At the ML model of a learned potential level, glassy 93SiO₂·7MgO shows a mass per unit volume of 2.21 g/cm³.